BaHfSe3 (Pnma), (001) surface plane, from the bulk band edges by ML-DFT-r2SCAN => ionization potential 5.6 eV